crystal; space group; case; method; remark; result
Ge4Se3S; P-1; V on Ge's site, in the growth that favours it most; ML-r2SCAN+rVV10 with HSE06 band edges; further charges may be stable; E_form (EF at midgap) 1.44 eV
tetragonal PbCaS2; I4_1/amd, tetragonal; Ca_S center, under the most favorable growth conditions for the defect; ML-r2SCAN with HSE06 band edges; further charges may be stable; E_form (EF at midgap) 3.19 eV
GaCrO3; R-3; interstitial Ag; an ML model of the study of a defect (r2SCAN, against HSE06's band edges, with one trapped carrier's self-interaction removed); further charges may be stable; mid-gap defect formation energy in the most favourable chemical-potential limit 6.14 eV
orthorhombic ordered Ca2Hf2Mg0.5Zn0.5Be2N6; Fddd, orthorhombic; C_N center, under the most favorable growth conditions for the defect; ML-r2SCAN with HSE06 band edges; further charges may be stable; E_form (EF at midgap) 2.41 eV
cubic Bi12GeO20; I23, cubic; Cl_O center, under the most favorable growth conditions for the defect; ML-r2SCAN with HSE06 band edges; further charges may be stable; E_form (EF at midgap) 1.00 eV
Ag2O; Fm-3m; N on O's site; an ML model of the study of a defect (r2SCAN, against HSE06's band edges); further charges may be stable; mid-gap defect formation energy in the most favourable chemical-potential limit 4.05 eV
rhombohedral TiAlLaSrO6; R3, rhombohedral; H_i center; an ML model of the study of a defect (r2SCAN, against HSE06's band edges); further charges may be stable; mid-gap defect formation energy in the most favourable chemical-potential limit 1.07 eV
orthorhombic VGaZn2N4; Pbca, orthorhombic; C_N center; an ML model of the study of a defect (r2SCAN, against HSE06's band edges); further charges may be stable; mid-gap defect formation energy in the most favourable chemical-potential limit 2.34 eV